Task: estimate the ML-r2SCAN+rVV10 shifted to the HSE06 gap result for triclinic C24H10Pd2F4O10P2 (P-1, No. 2).
Answer: birefringence Δn at long wavelengths 0.4

Q: What does ML-r2SCAN+rVV10 give for melt-quenched amorphous Ti-Ge-In (28 at.% Ge and 11 at.% In, balance Ti) (remark: a learned potential made the glass)?
A: The bond length averaged over all bonds is 2.82 angstrom.

Task: estimate the ML-r2SCAN shifted to the HSE06 gap result for monoclinic Ag6U3O8(SeO3)4 (C2/c, No. 15).
Answer: α at 589 nm (direct transitions only) 0 per μm

Q: What does ML-DFT-r2SCAN give for Sr2LaNi4Sn3 (P-4m2)?
A: The smallest intraband plasma frequency is 1.8 eV.

Task: estimate the ML-DFT-r2SCAN result for cubic HfNb3Ni3C5 (I4132, No. 214).
Answer: v_F,rms 2.3 ×10⁵ m/s

Task: estimate the ML-DFT-r2SCAN result for tetragonal SrMg2O3 (I4mm, No. 107).
Answer: energy separation ΔE to the next valence band 0.25 eV

Task: estimate the ML-DFT-r2SCAN result for tetragonal Hf6AuAl (P4/mmm, No. 123).
Answer: cohesive energy with SOC 5.7 eV atom⁻¹

Task: estimate the ML-r2SCAN shifted to the HSE06 gap result for Cs2LiCoH6 (P-3m1).
Answer: direct absorption edge (α = 10 μm⁻¹) 5.8 eV

Q: What does ML-r2SCAN+U shifted to the HSE06 gap give for Na5Mn3O12F (P63/m)?
A: The birefringence Δn at long wavelengths is 0.024.

Q: What does ML-DFT-r2SCAN give for monoclinic YGaF4 (C2/c, No. 15)?
A: The largest phonon band gap is 1 cm^-1.

Task: estimate the ML-DFT-r2SCAN result for monoclinic Ca4In2Ag11B3P8 (C2/m, No. 12).
Answer: ε_2 at 3 eV excluding the intraband (Drude) term 12

Task: estimate the ML-DFT-r2SCAN result for orthorhombic SrMgAg2 (Pna21, No. 33).
Answer: average interband dielectric loss factor ε″ over the 800–2500 nm band 42